Rough figures, taken from calculations and perturbed at random

Compound, Space group, Case, Functional, Remark, Result
zinc-blende GaP, -, O atom occupying a P site paired with a H atom at an interstitial site, approximate HSE06, -, thermodynamic +2/0 level above the valence band 0.5 eV
diamond (C), -, O-on-C substitution and P on the C sublattice on neighbouring sites, approximate HSE06, -, thermodynamic charge transition level (0/-1) from the valence band 2.81 eV
alpha-quartz SiO2, -, N on O's site next to Sn on Si's site, approximate HSE06, -, transition level above valence band (+1/0) 1.36 eV
2H-AlN, -, Y in place of one Al atom beside substitutional Hf on the Al sublattice, approximate HSE06, -, thermodynamic 0/-1 level above the valence band 5.18 eV
diamond cubic Si, -, Al_Si-Sn_Si pair, approximate HSE06, Al_Si–Sn_Si(+1) may not be converged; Al_Si–Sn_Si(0) may not be converged; at or just beyond a band edge in HSE06, thermodynamic charge transition level (+1/0) from the valence band -0.17 eV
ZrSiO4, I41/amd, La on the Zr sublattice in the first coordination shell of N at a site normally held by O, approximate HSE06, La_Zr–N_O(+5) may not be converged; La_Zr–N_O(+4) may not be converged; the host may rearrange around La_Zr–N_O(+4); the host may rearrange around La_Zr–N_O(+5), "+5/+4 level, VBM-referenced 0.08 eV"
wurtzite GaN, -, complex of B in place of one Ga atom and Mg at a Ga site, approximate HSE06, -, transition level above valence band (0/-1) 0.61 eV
hexagonal La2O3, -, Ge at a La site paired with interstitial O, approximate HSE06, -, transition level for +1/-1 relative to the VBM 2.23 eV
β-Ga2O3, -, substitutional chlorine on the oxygen sublattice next to a nitrogen atom occupying an oxygen site, approximate HSE06, -, ε(+2/+1) above the valence band maximum 1.82 eV
zincite (ZnO), -, sulfur atom occupying an oxygen site paired with the zinc vacancy, approximate HSE06, S_O–v_Zn can rearrange into a lower defect, transition level above valence band (0/-2) 1.99 eV
monoclinic ZrO2, -, La occupying one Zr site adjacent to the N-on-O substitution, approximate HSE06, the host may rearrange around La_Zr–N_O(+4), transition level above valence band (+4/+3) 1.34 eV
monoclinic HfO2, P21/c, La in place of one Hf atom next to a H interstitial, approximate HSE06, the host may rearrange around La_Hf–H_i(+2), ε(+2/+1) above the valence band maximum 0.03 eV